Machine-learning estimates, not calculations

Q: What does ML-r²SCAN+rVV10 give for hexagonal nickel antimonide (10-10)/orthorhombic niobium monoboride (010)?
A: The work of separation is 2.92 J/m².